{"compound": "Ga3 Lu1 O6", "space_group": "Ia-3", "system": "Ga hopping between interstitial positions, ion charge: 3, path: the easiest", "method": "ML-r2SCAN on a learned potential's paths", "barrier height for migration [eV]": 1.0}